Estimated by a model fitted to DFT

1. bixbyite Y2O3, Cd at an Y site paired with P replacing an O atom: surrogate HSE06 (remark: shallow levels aren't counted) E(+4/+2) − E_VBM 2.13 eV